Surrogate-model predictions

HfO2 [Pca21], Mo on Hf's site next to W on Hf's site by ML-estimated HSE06 hybrid DFT => binding energy (positive if they attract) (Mo_Hf(+1) + W_Hf(+1) → Mo_Hf–W_Hf(+2)) 0.21 eV
rutile SnO2 [P4_2/mnm, No. 136], Zr–O defect pair (Zr_Sn–O_i) by ML-HSE06 hybrid DFT => binding energy (positive if they attract) (Zr_Sn(0) + O_i(+1) → Zr_Sn–O_i(+1)) 0.63 eV
monoclinic Ga2O3, vacancy–O defect pair (V_Ga–O_i) by ML-estimated HSE06 hybrid DFT => binding energy (positive if they attract) (between neutral defects) 2.35 eV
MgO, F–vacancy defect pair (F_O–V_Mg) by surrogate HSE06 hybrid DFT => binding energy (positive if they attract) (F_O(+1) + v_Mg(-1) → F_O–v_Mg(0)) 1.02 eV
diamond cubic Si [Fd-3m], B on Si's site next to Ga on Si's site by surrogate HSE06 hybrid DFT => binding energy (positive if they attract) (between neutral defects) 0.2 eV
AlAs, I–H defect pair (I_As–H_i) by surrogate HSE06 hybrid DFT => binding energy (positive if they attract) (I_As(+2) + H_i(+1) → I_As–H_i(+3)) -0.65 eV
α-quartz SiO2 [P3_221, No. 154], P–S defect pair (P_Si–S_O) by surrogate HSE06 hybrid DFT => binding energy (positive if they attract) (between neutral defects) 0.74 eV
CuAu-I ordered In0.5Ga0.5As, K–S defect pair (K_In–S_As), ordered alloy phase by ML-predicted HSE06 hybrid DFT => binding energy (positive if they attract) (K_In(-1) + S_As(+1) → K_In–S_As(0)) 0.94 eV